Predictions of a model fitted to DFT for possibly hypothetical materials (not simulated directly).

[ML-r2SCAN, from the Fermi surface] RhFe2Co3 (P-6m2): mean plasma energy ħω_p = 5.83 eV
[ML-r2SCAN] tetragonal Ba1 Ge1 Ni4 P2 (P4/mmm): plasma energy = 4.40 eV
[ML-r2SCAN] orthorhombic Au1 Ru1 Zn5 (Imma): plasma energy = 4.31 eV
[ML-r2SCAN] Y2Pt2Ga (Cmmm): plasma energy = 4.58 eV
[ML-r2SCAN] orthorhombic Cu1 Ni1 Sc1 (Cmcm): plasma energy = 4.40 eV
[ML-r2SCAN] tetragonal Al9 Cr3 La1 Pd1 V12 (P4/mmm): plasma energy = 2.16 eV
[ML-r2SCAN] monoclinic Pd7 Ti2 Zn2 (C2/m): plasma energy = 3.09 eV
[ML-r2SCAN] orthorhombic Ca1 Nd2 Si4 Zn4 (Immm): plasma energy = 3.12 eV